Machine-learning estimates, not calculations

Within ML-r²SCAN+rVV10, a hexagonal WS₂(0001)/rhombohedral RbSmS₂(0001) junction is found to have a work of separation of 0.2 J/m2.
a cubic Mo(110)/cubic CeO₂(110) junction was studied in ML-r²SCAN+rVV10 (remark: this method failed a lab check: work of separation), where its work of separation equals 2.2 J/m2.
Within ML-r²SCAN+rVV10, CoAl(110)/LaScO₃(010) (remark: this method failed a lab check: a work of adhesion's change between two substrates) is found to have a work of separation of 1.4 J/m2.
Within ML-r²SCAN+rVV10, a tetragonal Cr₅B₃(001)/tetragonal Gd₂BiO₂(001) junction is found to have a work of separation of 3.8 J/m2.
a cubic CoAl(110)/hexagonal CuScO₂(101̄0) junction was studied in ML-r²SCAN+rVV10 (remark: this method failed a lab check: work of separation), where its work of separation equals 1.2 J/m2.
Ta(110)/zinc blende-structured SiC(110) was studied in ML-r²SCAN+rVV10 (remark: this method failed its lab check), where its work of separation equals 4.1 J/m2.
a cubic Ag(100)/tetragonal In(001) junction was studied in ML-r²SCAN+rVV10, where its work of separation equals 1.7 J/m2.
a cubic Li(111)/cubic RbH(110) junction was studied in ML-r²SCAN+rVV10 (remark: this method failed a lab check: work of separation), where its work of separation equals 0.6 J/m2.